{"compound": "film of TiGe2(010) on MgO(100)", "method": "ML-r2SCAN+rVV10 with HSE06 band edges", "remark": "this method failed a lab check", "electron barrier [eV]": 4.3}
{"compound": "Pnnm CuSe2(010) on P63mc InN(10-10)", "method": "ML-r2SCAN+rVV10 with HSE06 band edges", "remark": "this method failed a lab check", "electron barrier [eV]": -0.6}
{"compound": "film of InTe(111) on hexagonal GaN(10-10)", "method": "ML-r2SCAN+rVV10 with HSE06 band edges", "remark": "this method failed a lab check", "electron barrier [eV]": 1.2}
{"compound": "Fm-3m YSb(100) on Fm-3m SrO(100)", "method": "ML-r2SCAN+rVV10 with HSE06 band edges", "remark": "this method failed a lab check", "electron barrier [eV]": 1.8}